Machine-learning estimates, not calculations

Calculations on the P-In pair (P_O–In_Hf) in monoclinic HfO2 with estimated HSE06 hybrid DFT yield an E_bind for neutral pair from neutral constituents (> 0 is attractive) of 2.77 eV.
With estimated HSE06 hybrid DFT, we obtain for the vacancy-Se pair (V_O–Se_O) in sapphire (Al2O3) an E_bind for E_F at the VBM (> 0 is attractive) of -0.82 eV.
Calculations on the Se-Ge pair (Se_Si–Ge_C) in 4H-SiC with surrogate HSE06 hybrid DFT yield an E_bind for Ge_C^{0} + Se_Si^{+1} ⇌ (Ge_C–Se_Si)^{+1} (> 0 is attractive) of 0.57 eV.
With estimated HSE06 hybrid DFT, we obtain for the vacancy-Ge pair (V_Si–Ge_Si) in diamond cubic Si (#227) an E_bind for E_F at the CBM (> 0 is attractive) of 0.39 eV.